Within ML-r2SCAN+rVV10, Bi2GaSnTe6 (P-3m1, no. 164) is found to have a plasma frequency of 1.87 eV.
Within ML-r²SCAN, YTi6N4 (Cmcm, no. 63) is found to have a plasma frequency of 2.89 eV.
Within ML-r²SCAN, HoZn3Ni13Ir (Cm) is found to have a plasma frequency of 3.05 eV.
K2OsO4 (I4/mmm, no. 139) was studied in ML-r²SCAN, where its plasma frequency equals 2.44 eV.
Sc8Sb4Te3 (C2/m, no. 12) was studied in ML-r²SCAN, where its plasma frequency equals 2.57 eV.
Within ML-r²SCAN, La4PdS7 (C2/m, no. 12) is found to have a plasma frequency of 1.18 eV.
ZnSi (P63/mmc) was studied in ML-r2SCAN+rVV10, from the Fermi surface, where its mean plasma frequency equals 8.34 eV.
AlPt2GeTe4 (I-42m, no. 121) was studied in ML-r2SCAN+rVV10, where its plasma frequency equals 2.68 eV.
Y3Mg2AgCr2In (Amm2, no. 38) was studied in ML-r²SCAN, where its plasma frequency equals 2.50 eV.
CeU3O8 (Cmmm, no. 65) was studied in ML-r2SCAN+U, where its plasma frequency equals 0.57 eV.
Within ML-r²SCAN, MgCoSn (P4/nmm, no. 129) is found to have a plasma frequency of 3.38 eV.
Within ML-r²SCAN, Sb3Ge5 (P-62c) is found to have a plasma frequency of 3.54 eV.
Within ML-r²SCAN, Co4CuAgBi6 (P-3, no. 147) is found to have a plasma frequency of 2.99 eV.
Within ML-r²SCAN, Ba3MgZn2 (P4/mmm, no. 123) is found to have a plasma frequency of 3.77 eV.
Sr4IrPS2 (P2/m, no. 10) was studied in ML-r2SCAN+rVV10, where its plasma frequency equals 1.65 eV.
Within ML-r²SCAN, Ca6Ag5Sn (Immm, no. 71) is found to have a plasma frequency of 3.97 eV.
Within ML-r²SCAN, Pd15PtSn4 (P4/mmm, no. 123) is found to have a plasma frequency of 2.39 eV.
Pd14PtCu (Amm2) was studied in ML-r²SCAN, where its plasma frequency equals 4.73 eV.
TiAl2Ge (Cmcm) was studied in ML-r²SCAN, where its plasma frequency equals 3.41 eV.
Ta3Ru (P4/mmm, no. 123) was studied in ML-r²SCAN, where its plasma frequency equals 5.44 eV.
YIrZnSn2 (I-4m2, no. 119) was studied in ML-r²SCAN, where its plasma frequency equals 4.16 eV.
La3ScGa8 (P3m1, no. 156) was studied in ML-r²SCAN, where its plasma frequency equals 2.95 eV.
Within ML-r²SCAN, AgRhCuZn (F-43m, no. 216) is found to have a plasma frequency of 5.75 eV.
Cd2Tl5 (Pmmn) was studied in ML-r2SCAN+rVV10, from the Fermi surface, where its mean plasma frequency equals 5.86 eV.
YPtCuGe2 (I-4m2, no. 119) was studied in ML-r²SCAN, where its plasma frequency equals 5.34 eV.
Th2Ga (I4/mcm, no. 140) was studied in ML-r2SCAN, from the Fermi surface, where its mean plasma frequency equals 4.02 eV.
Ba2Ir (Fm-3m, no. 225) was studied in ML-r²SCAN, where its plasma frequency equals 3.54 eV.
ordered Ta0.2Nb0.8Rh (P3, no. 143) was studied in ML-r²SCAN, where its plasma frequency equals 3.87 eV.
Within ML-r²SCAN, Zn5AgAu2 (Pbam) is found to have a plasma frequency of 7.97 eV.
Cs2RbIn6 (P4/mmm, no. 123) was studied in ML-r²SCAN, where its plasma frequency equals 2.85 eV.
Within ML-r²SCAN, CaRh2Cu4 (I4/mmm, no. 139) is found to have a plasma frequency of 4.16 eV.
Within ML-r²SCAN, Y6Rh2Au (Immm) is found to have a plasma frequency of 1.63 eV.